face-centered tetragonal In, dilute solid solution of manganese; ML-DFT-r2SCAN; enthalpy of dissolution of the solute from its elemental form 0.41 eV
TbVO4 in C2/c, interstitial Tb; ML-r2SCAN with HSE06 band edges (remark: further charges may be stable; 4f levels left out); acceptor ionization energy (0/−) 4.16 eV
interface of Al0.0625Ga0.9375As0.5625Sb0.4375 with AlAs0.25Sb0.75 on InP(110); ML-HSE06+SOC (remark: this method failed a lab check); Ec(AlAs0.25Sb0.75) - Ec(Al0.0625Ga0.9375As0.5625Sb0.4375) 0.27 eV
Ba3Tb2S4(S2)2 in Cmce; ML-DFT-r2SCAN; E_f -2.05 eV per atom